SrSc(GaTe3)2 (R-3, rhombohedral) by ML-r2SCAN → estimated energy band gap 0.00 eV
Cu2Ti3O8 (P63mc) by ML-r²SCAN+U → rigidity modulus 53 GPa
KNaMgGeO4 (Pca21, orthorhombic) by ML-r²SCAN+rVV10 → estimated energy band gap 4.24 eV
tetragonal K2PtCl4(100)/rhombohedral NaInSe2(10-14) stack by ML-r²SCAN+rVV10 with HSE06 band edges → VBO (film relative to the substrate) -0.41 eV